These calculated values have been blurred a little, so none is exact

Task: estimate the approximate HSE result for interstitial O next to interstitial O in monoclinic HfO2 [P21/c].
Answer: complex binding energy for Fermi level at the host's own trapped hole's level (energy cost of separating the pair) -1.28 eV

Q: What does approximate HSE give for tungsten at the molybdenum position neighboring oxygen at the sulfur position (W_Mo–O_S) in 2H-molybdenum(IV) sulfide?
A: The complex binding energy for O_S⁰ + W_Mo⁰ ⇌ (O_S–W_Mo)⁰ (energy cost of separating the pair) is 0.1 eV.

Task: estimate the approximate HSE result for a substitutional nitrogen dopant neighboring a substitutional aluminum dopant (N_C–Al_C) in diamond (carbon).
Answer: complex binding energy for Al_C⁰ + N_C⁺¹ ⇌ (Al_C–N_C)⁺¹ (energy cost of separating the pair) 2.09 eV

Q: What does approximate HSE give for Sn on Ga's site next to interstitial O in beta-Ga2O3 [C2/m]?
A: The complex binding energy for Fermi level at the host's own trapped hole's level (energy cost of separating the pair) is -0.71 eV.

Task: estimate the approximate HSE result for a vacancy on the oxygen sublattice neighboring lanthanum at the hafnium position (V_O–La_Hf) in ordered Hf0.5Zr0.5O2 [Pc, No. 7] (ordered arrangement of the alloy atoms).
Answer: complex binding energy for La_Hf⁻¹ + V_O⁺² ⇌ (La_Hf–V_O)⁺¹ (energy cost of separating the pair) 1.67 eV

Task: estimate the approximate HSE result for an interstitial hydrogen atom neighboring hafnium at the indium position (H_i–Hf_In) in bixbyite indium sesquioxide [Ia-3, No. 206].
Answer: complex binding energy for Hf_In⁺¹ + H_i⁺¹ ⇌ (Hf_In–H_i)⁺² (energy cost of separating the pair) -0.01 eV

Q: What does approximate HSE give for nitrogen at the oxygen position neighboring nitrogen at the oxygen position (N_O–N_O) in rutile germanium oxide (remark: the host may rearrange around N_O–N_O(+4); N_O(+5) can rearrange into a lower defect; N_O(+5) may not be converged; the host may rearrange around N_O(+5))?
A: The complex binding energy for EF at the VBM (energy cost of separating the pair) is 1.23 eV.

Q: What does approximate HSE give for Sb on Sn's site next to interstitial H in rutile SnO2 [P42/mnm]?
A: The complex binding energy for Sb_Sn⁺¹ + H_i⁺¹ ⇌ (Sb_Sn–H_i)⁺² (energy cost of separating the pair) is -0.43 eV.

Task: estimate the approximate HSE result for N on O's site next to Y on Zr's site in ZrSiO4 [I41/amd].
Answer: complex binding energy for N_O⁻¹ + Y_Zr⁻¹ ⇌ (N_O–Y_Zr)⁻² (energy cost of separating the pair) -0.93 eV

Q: What does approximate HSE give for zinc at the aluminum position neighboring oxygen at the nitrogen position (Zn_Al–O_N) in 2H-aluminium nitride?
A: The complex binding energy for EF at the VBM (energy cost of separating the pair) is 0.27 eV.

Q: What does approximate HSE give for a vacancy on the oxygen sublattice neighboring carbon at the nitrogen position (V_O–C_N) in sinoite (disilicon dinitride oxide)?
A: The complex binding energy for C_N⁻¹ + V_O⁻¹ ⇌ (C_N–V_O)⁻² (energy cost of separating the pair) is -0.47 eV.

Task: estimate the approximate HSE result for C on Ga's site next to Fe on Ga's site in wurtzite GaN [P63mc].
Answer: complex binding energy for C_Ga⁺¹ + Fe_Ga⁰ ⇌ (C_Ga–Fe_Ga)⁺¹ (energy cost of separating the pair) -0.18 eV

Task: estimate the approximate HSE result for Cl on O's site next to Ga on Zn's site in wurtzite ZnO [P63mc].
Answer: complex binding energy for neutral defects (energy cost of separating the pair) -0.25 eV

Task: estimate the approximate HSE result for nitrogen at the oxygen position neighboring gallium at the aluminum position (N_O–Ga_Al) in α-aluminium oxide [R-3c, No. 167].
Answer: complex binding energy for Ga_Al⁰ + N_O⁺² ⇌ (Ga_Al–N_O)⁺² (energy cost of separating the pair) -0.21 eV

Q: What does approximate HSE give for an interstitial nitrogen atom neighboring a substitutional nitrogen dopant (N_i–N_Si) in diamond cubic elemental silicon [Fd-3m, No. 227]?
A: The complex binding energy for N_Si⁰ + N_i⁰ ⇌ (N_Si–N_i)⁰ (energy cost of separating the pair) is 2.51 eV.

Q: What does approximate HSE give for an interstitial copper atom neighboring tin at the silicon position (Cu_i–Sn_Si) in α-quartz silicon dioxide [P3_221, No. 154] (remark: the host may rearrange around Sn_Si–Cu_i(-1); the host may rearrange around Cu_i(-1))?
A: The complex binding energy for Sn_Si⁰ + Cu_i⁻¹ ⇌ (Sn_Si–Cu_i)⁻¹ (energy cost of separating the pair) is 2.28 eV.